A fitted model's guesses for known or invented materials

1. monoclinic Rb₂AgScF₆ (P2/c, #13): ML-DFT-HSE06 estimated E_gap 5.25 eV
2. NaSrMgFeTi4O12 (C2): ML-DFT-HSE06 estimated E_gap 3.83 eV
3. monoclinic Ca₅Ag₁₂BeTe₁₂ (C2/m, #12): ML-HSEsol estimated E_gap 1.35 eV
4. monoclinic MgTa₆O₁₆ (Pm, #6): ML-DD-r2SCANH estimated E_gap 4.91 eV
5. monoclinic BaSrAg₂Se₃ (C2, #5): ML-DFT-HSE06 estimated E_gap 1.92 eV
6. triclinic Sr₂Si₂GeB₂SeO₁₄ (P1̄, #2): ML-DFT-HSE06 estimated E_gap 5.44 eV
7. triclinic RuW₂Te₄ (P1, #1): ML-DFT-HSE06 estimated E_gap 0.43 eV
8. LaCo2F7 (Cm): ML-DD-RSH-CAM estimated E_gap 7.39 eV
9. orthorhombic ordered KTe₀.₂₅S₀.₇₅ (Cmmm, #65): ML-DFT-HSE06 estimated E_gap 1.66 eV
10. monoclinic lutetium digermanate (P2₁/c, #14): ML-DFT-HSE06 estimated E_gap 5.51 eV
11. triclinic Ag₆Re₂O₈PdSe (P1̄, #2): ML-HSEsol estimated E_gap 1.40 eV
12. C8H16CuIN4S2 (C2/c): ML-DFT-HSE06 estimated E_gap 4.22 eV
13. trigonal K₆Li₅Cu₅Te₈ (P3̄m1, #164): ML-GW (G0W0@r2SCAN) estimated E_gap 1.93 eV
14. monoclinic CsSrFe₃F₁₂ (C2/c, #15): ML-DFT-HSE06 estimated E_gap 4.91 eV
15. orthorhombic PdHf₂O₆ (Pca2₁, #29): ML-DFT-HSE06 estimated E_gap 2.63 eV
16. rhombohedral ordered ThMg₀.₅Zn₀.₅AsN (R3̄m, #166): ML-G0W0@HSE06 with spin-orbit coupling estimated E_gap 1.41 eV
17. C7H7CuNO6 (C2/c): ML-DFT-HSE06 estimated E_gap 3.97 eV
18. orthorhombic Ca₂₃PdHf₄O₃₂ (Cmmm, #65): ML-DFT-HSE06 estimated E_gap 3.06 eV
19. Sc5HfP6 (Cm): ML-DFT-HSE06 estimated E_gap 0.00 eV
20. triclinic CsLi₃Ga₃CuS₇ (P1̄, #2): ML-DFT-HSE06 estimated E_gap 3.33 eV
21. monoclinic Yb₃Cu₃(SeO₃)₄Br₆ (P2/c, #13): ML-DFT-HSE06 estimated E_gap 2.14 eV
22. monoclinic Y₂BeGeSiO₇ (P2₁, #4): ML-DFT-HSE06 estimated E_gap 4.49 eV
23. triclinic Si₁₆H₁₃N₃O₂ (P1̄, #2): ML-DFT-HSE06 estimated E_gap 2.49 eV
24. trigonal La₃TiFe₅O₁₄ (P321, #150): ML-DFT-HSE06 estimated E_gap 3.72 eV
25. MgSF6 (Ima2): ML-DFT-HSE06 estimated E_gap 6.61 eV
26. orthorhombic Fr₅Ge₂Te₂ (Cmce, #64): ML-DFT-HSE06 estimated E_gap 1.22 eV
27. monoclinic Ba₆As₂NF (P2₁/c, #14): ML-DFT-HSE06 estimated E_gap 0.00 eV
28. C10H10Cl3MnN2O (P-1): ML-HSE06+D3 estimated E_gap 2.75 eV
29. Sr5CaYbSbH7Br4 (P-1): ML-DFT-HSE06 estimated E_gap 1.71 eV
30. Rb2MoF6 (P-3m1): ML-DFT-HSE06 estimated E_gap 2.13 eV
31. trigonal LiZr₂B₃As₂O₁₄ (P3̄, #147): ML-DFT-HSE06 estimated E_gap 5.59 eV
32. orthorhombic YAsO (Cmce, #64): ML-DFT-HSE06 estimated E_gap 0.00 eV